However they are worded, all statements below give machine-learned estimates of the named method's results, not calculations or measurements. Some random noise has been added.

In the surrogate r²SCAN description of a layer of lead(111) on a substrate of B-ended vanadium diboride (0001) with boron at 0.86 monolayer coverage sandwiched between them (remark: not checked against measurements), the relaxed work of adhesion is 0.7 J m-2.
The short answer is that the surrogate r²SCAN+rVV10 work of separation for the niobium(110)/Pb-ended lead titanate (100) boundary decorated with boron at a dose of 1.1e15 cm^-2 (remark: this method failed a lab check: a work of adhesion's change between two substrates) is 1.4 J m-2.
For the relaxed work of separation (cost per unit area of detaching the film, with the impurity on the more favourable face) for ruthenium(0001) bonded to tantalum monoboride (111) with boron at an areal density of 13.1 nm^-2 in between (remark: this method has passed no lab check, and failed one on pairs that react), the surrogate r²SCAN+rVV10 value is 4.9 J m-2.
Note that the surrogate r²SCAN relaxed interfacial work of separation for the interface between thallium(0001) and dititanium nitride (110) containing boron impurities at 8.6e14 cm⁻² (remark: not checked against measurements) is 1.37 J m-2.
For the iridium(111)/tantalum pentoxide (111) junction incorporating 4.0e14 atoms/cm² of sulfur (remark: not checked against measurements), the surrogate r²SCAN work of separation (relaxed, with the impurity staying on whichever surface gives the lower energy) is 0.1 J m-2.
The surrogate r²SCAN+rVV10 number for the relaxed adhesion energy (work per area to split the interface, minimized over which surface keeps the impurity) of bismuth(0001) bonded to lanthanum oxide (0001) with an amount of fluorine equivalent to 2.29 ML in between (remark: this method failed a lab check: a work of adhesion's change between two substrates) is 1.6 J m-2.
In surrogate r²SCAN+rVV10, the separation energy per unit area (after relaxation, impurity kept on the side that minimizes the energy) associated with the zinc(0001)/ditungsten carbide (101) boundary decorated with boron at a coverage of 1/4 ML (remark: this method has passed no lab check, and failed one on pairs that react) is 1.4 J m-2.
When rhodium(111) on rutile-structured titanium dioxide (110) with oxygen at an areal density of 13.1 nm^-2 where the two meet (remark: this method failed a lab check: a work of adhesion's change between two substrates) is treated with surrogate r²SCAN+rVV10, the interfacial work of separation is 0.5 J m-2.
The surrogate r²SCAN number for the impurity-modified work of separation of the nickel monoaluminide (110)/TiO2-ended strontium titanate (001) interface with chlorine impurities at 1.3e15 cm⁻² (remark: not checked against measurements) is about 0.1 J m-2.
For copper(001) on cobalt monosilicide (110) with 3/4 ML of magnesium where the two meet (remark: this method has passed no lab check, and failed one on pairs that react), surrogate r²SCAN+rVV10 gives the work of separation as 3.0 J m-2.
As for magnesium diboride (10-11) covered first with silicon at 8.7 atoms per nm² and then with thallium(0001) (remark: this method has passed no lab check, and failed one on pairs that react), the work of separation (relaxed, with the impurity staying on whichever surface gives the lower energy) with surrogate r²SCAN+rVV10 comes out at 1.1 J m-2.
For a system consisting of the indium(101)/C-ended ditungsten carbide (110) interface after the addition of 11.3 atoms of oxygen per square nanometre (remark: not checked against measurements), the surrogate r²SCAN work of separation is 0.81 J m-2.
Note on gold(111) on tin dioxide (101) with a sheet density of 1.8e14 silicon atoms per cm² trapped beneath the film (remark: this method failed a lab check: a work of adhesion's change between two substrates): impurity-modified work of separation with surrogate r²SCAN+rVV10 is 0.5 J m-2.
Within surrogate r²SCAN+rVV10, the impurity-modified work of separation for osmium(0001) on ε-TaN-structured tantalum nitride (10-11) with 7.2e14 fluorine atoms per square centimetre where the two meet (remark: this method has passed no lab check, and failed one on pairs that react) comes to 0.70 J m-2.
For the ruthenium(0001)/tantalum pentoxide (100) interface after the addition of chlorine at 12.5 atoms per nm² (remark: not checked against measurements), the surrogate r²SCAN relaxed work of separation (cost per unit area of detaching the film, with the impurity on the more favourable face) is 0.21 J m-2.
In the surrogate r²SCAN description of rhodium(001)/lanthanum oxyorthosilicate (-101) with 7.6 titanium atoms per square nanometre between film and substrate (remark: not checked against measurements), the relaxed separation work is 1.42 J m-2.
What does surrogate r²SCAN+rVV10 give for the work of separation (relaxed, with the impurity staying on whichever surface gives the lower energy) of bismuth(0001) deposited over 3.2 atoms of magnesium per square nanometre on Mo-ended molybdenum diboride (0001) (remark: this method has passed no lab check, and failed one on pairs that react)? 2.41 J m-2.
Q: What is the surrogate r²SCAN relaxed interfacial work of separation for aluminum(111) on V-ended vanadium diboride (0001) with nitrogen impurities at 3.2e14 cm⁻² trapped beneath the film (remark: not checked against measurements)? A: 3.2 J m-2.
